crystal	symmetry	theory	ΔH_f [eV per atom]
monoclinic hafnium titanium cobalt antimonide Hf2TiCo4Sb4	Pm, no. 6	ML-r2SCAN	-0.35
Ti5Co6In	C2/m	ML-r2SCAN	-0.34
tetragonal strontium vanadium silver oxide SrV2Ag3O7	P4mm, no. 99	ML-r2SCAN+U	-1.85
tetragonal cesium dysprosium bismuth telluride Cs5Dy5Bi8Te2	P4/nmm, no. 129	ML-r2SCAN	-0.97
C36H42Y	C2	ML-r2SCAN+rVV10	-0.08
tetragonal BaInPd2 intermetallic	P4/mmm, no. 123	ML-r2SCAN	-0.59
monoclinic LiTi(HAsO4)(AsO4)	Pc, no. 7	ML-r2SCAN+U	-1.96
Ir5Al	Cmmm	ML-r2SCAN	-0.26